The following values are all machine-learning estimates of the named functional's results, rather than calculations or measurements. Some random noise has been added.

Modelling a substitutional As atom at the alpha-FeSi2 (tetragonal)/Si(001) interface (remark: an idealized interface) with ML-estimated DFT-r2SCAN, one finds that the interfacial segregation energy is about -0.3 eV.
Modelling the interface between Cu(111) and TiSi-ended Ti5Si3(10-11) containing H at an areal density of 4.1 nm^-2 (remark: not checked against measurements) with ML-estimated DFT-r2SCAN, one finds that the work of separation is 2.33 J/m².
ML-estimated DFT-HSE06 | P on Si's site next to interstitial vanadium in zinc-blende SiGe (F-43m, an ordered alloy) | E$_{b}$ (positive if bound) for neutral pair from neutral constituents | 1.04 eV
With exchange and correlation described by ML-estimated DFT-HSE06, the pairing energy (positive if bound) for neutral pair from neutral constituents for interstitial Ni next to interstitial Ta in α-Al2O3 (R-3c) is 1.4 eV.
Applied to an extra Li atom between lattice sites at an interface site in the Gd5Si3/Si(111) stack (remark: an idealized interface), ML-estimated DFT-r2SCAN gives the bulk-to-interface segregation energy as 0.3 eV.
In this work, the E_b (energy released on pairing) for neutral pair from neutral constituents for a pair made of a tungsten dopant on a zinc site and a sulfur dopant on a selenium site in zincblende ZnSe (F-43m) at the ML-estimated DFT-HSE06 level is 0.7 eV.
ML-estimated DFT-HSE06 predicts the binding energy Eb for neutral defects (energy released on pairing) for the Ta–N complex (Ta_i–N_i) in Si to be about 1.9 eV.
Modelling the Pt–Cd complex (Pt_i–Cd_In) in indium gallium zinc oxide InGaZnO4 (P2/m, No. 10, compositionally ordered alloy) with ML-estimated DFT-HSE06, one finds that the binding energy (positive if they attract) (between neutral defects) is 3.4 eV.
The short answer is that the ML-estimated DFT-HSE06 pair binding energy (isolated defects minus complex) for neutral pair from neutral constituents for the Cl_i-Se_N associate in hexagonal BN is about 4.2 eV.
As for the interface between Cu(001) and Si2N2O(010) containing S at 10.5 atoms per nm² (remark: this method failed its lab check), the relaxed interfacial work of separation with ML-estimated r²SCAN+rVV10 comes out at 0.8 J/m².
ML-estimated DFT-HSE06 puts the binding energy (positive if they attract) (between neutral defects) for a pair made of Br on a lattice site and S on a lattice site in diamond cubic silicon at 2.7 eV.
For the binding energy (positive if they attract) (between neutral defects) of W on Ge's site next to interstitial Cl in diamond-cubic Ge (Fd-3m), ML-estimated DFT-HSE06 yields about 1.5 eV.
[ML-estimated DFT-HSE06] The E$_{bind}$ (> 0 is attractive) for neutral pair from neutral constituents for the molybdenum-tellurium pair (Mo$_{\mathrm{Ge}}$–Te$_{\mathrm{Ge}}$) in diamond-cubic Ge is about 2.0 eV.
